According to ML-DFT (r2SCAN), a-Al2O3 with a largely disordered TlMg overlayer, with 2 O/nm² at the interface (remark: a learned potential made the glass) has a work of adhesion W_ad for rigid separation of 2.45 J/m^2.
According to ML-DFT (r2SCAN), a-HfSiO4 with a CoSc overlayer (remark: a learned potential made the glass) has a work of adhesion W_ad for rigid separation of 2.56 J/m^2.
At the ML-DFT (r2SCAN) level, a-SiO2 with a Pd3Al overlayer (remark: a learned potential made the glass) shows a work of adhesion W_ad for rigid separation of 0.37 J/m^2.
At the ML-DFT (r2SCAN) level, a-HfO2 with a Sb3Zr overlayer (remark: a learned potential made the glass) shows a work of adhesion W_ad for rigid separation of 0.84 J/m^2.